# Output of a DFT surrogate

At the ML-r2SCAN meta-GGA level, Co$_{2}$GaGe$_{5}$Zr$_{5}$ (space group Pnma) shows a mean linear thermal expansion at 300 K of 9.6 ppm/K.
According to ML-r2SCAN meta-GGA, BeGeN2 (space group Pna21) has a mean linear thermal expansion at 300 K of 4.1 ppm/K.
At the ML-r2SCAN meta-GGA level, CoP2 (space group P4/mmm) shows a mean linear thermal expansion at 300 K of 7.4 ppm/K.
At the ML-r²SCAN, quasi-harmonic to first order level, P$_{16}$Si$_{10}$SnZn$_{2}$ (space group I$\bar{4}$) shows a mean linear thermal expansion at 300 K by r2SCAN of 4.8 10⁻⁶/K.
According to ML-r2SCAN meta-GGA, MnN (space group P63/mmc) has a mean linear thermal expansion at 300 K of 9.6 ppm/K.
According to ML-r2SCAN meta-GGA, Mg$_{4}$N$_{2}$O (space group Fd$\bar{3}$m) has a mean linear thermal expansion at 300 K of 8.7 ppm/K.
According to ML-r²SCAN, quasi-harmonic to first order, Hf$_{3}$O$_{8}$Sn (space group P1) has a mean linear thermal expansion at 300 K by r2SCAN of 5.6 10⁻⁶/K.
At the ML-r²SCAN+rVV10 level, AsMg$_{2}$Na$_{2}$P (space group C2/c) shows a mean linear thermal expansion at 300 K of 20.5 ppm/K.